Estimates, from a fitted model

ML-estimated relative permittivity:
Sr2NiGe2O7 = 9
Fe4SiO8 = 13
Cs0.9Tl0.1I = 6.8
Pr4VClO8 = 15
Ca2SmNbO6 = 29
FeAlZnO4 = 12
LuMn2TaO6 = 21
BaZr0.7Ti0.3O3 = 80
triclinic Na2Al6H6O7 (P-1) = 7.3
Sr2PrNbO6 = 33
rhombohedral SmGaO3 (R-3c) = 22
Ba2Eu0.15Tb0.85NbCe0.018O6.04 = 42
RbKS = 6.8
F (elemental fluorine) = 2.8
PbW0.1Hf0.9O3 = 110
NdTiNbO6 = 35